# Machine-learning estimates for materials that may not exist (not first-principles results)

monoclinic AlPd2Sr2 (space group C2/c) | ML-LDA | heat of formation: -0.68 eV per atom
tetragonal Au8Pd7SnIn4Ba3 (space group I4/mmm) | ML-HSE06 | predicted band gap: 0.00 eV